# Approximate values from a learned model for known or invented materials (not calculations)

Task: estimate the ML-r2SCAN+U+rVV10 result for the mercury bromide HgBr2 in #166.
Answer: zero-point energy (ZPE) 16 meV per atom